Zn(i) diffusion in ScZn2In (space group Cmcm) (path: the easiest) was studied in ML-r2SCAN on a learned potential's paths, where its migration energy equals 0.17 eV.
Within ML-r2SCAN with HSE06 band edges, PtAl2 on AlN(10-10) (remark: this method failed a lab check) is found to have a barrier height ΦBn of 2.83 eV.
Within ML-r2SCAN, ordered Na1.5Li1.5HfGaO5 (space group C2/m) is found to have a predicted band gap of 4.33 eV.
cubic ZnS(100) with a cubic YN(100) overlayer, coincidence cell 2 was studied in ML-r2SCAN+rVV10 with HSE06 band edges, where its valence band discontinuity ΔEv (positive if higher in YN) equals 0.72 eV.
Al0.45La0.3Hf0.25O1.63 glass was studied in ML-r2SCAN with HSE06's shift (remark: a learned potential made the glass; this method failed a lab check), where its predicted optical band gap (Tauc) equals 5.78 eV.
tellurium magnesium yttrium oxynitride glass (Te0.84Mg0.13Y0.03O1.237N0.412) was studied in an ML model of a learned potential, where its dens. equals 4.67 g/cm³.
A neutral S vacancy (VS) in BaS3 (barium trisulfide) (space group P-42_1m) (S-rich regime) was studied in ML-r2SCAN+rVV10, where its formation enthalpy equals 0.83 eV.
α-SrBr2(110) with an orthorhombic KO(110) overlayer was studied in ML-r2SCAN+rVV10 with HSE06 band edges, where its valence band discontinuity ΔEv (positive if higher in KO) equals 1.71 eV.